These calculated values have been blurred a little, so none is exact.

Q: What is the approximate HSE association energy (Fermi level at the host's own trapped hole's level, > 0 is attractive) for a pair made of a germanium atom occupying an indium lattice site and a silicon atom occupying an indium lattice site in cubic In2O3? A: about -0.11 eV.
For diffusion of carbon-site arsenic via carbon vacancies in diamond-cubic C (singly negative) (remark: r2SCAN's barrier changed by -0.77 eV from the smaller supercell to the larger, so it may not be converged in the cell's size), we find the approximate HSE 3D migration barrier to be 8.88 eV.
Result for the single-layer arsenene/Ru(10-11) interface (remark: the sheet didn't stay whole), approximate r²SCAN+rVV10 level, work of separation without relaxation: about 3.5 J/m².
With approximate HSE, the 3D migration barrier for zinc interstitial migration in bixbyite In2O3 (doubly positive) is 0.4 eV.
The association energy ((Hf_Si–Zr_Si)^{+} formed from Hf_Si^{0} + Zr_Si^{0} + h⁺, > 0 is attractive) obtained with approximate HSE for a pair made of a hafnium atom occupying a silicon lattice site and a zirconium atom occupying a silicon lattice site in α-quartz SiO2 (P3221) is about 0.5 eV.
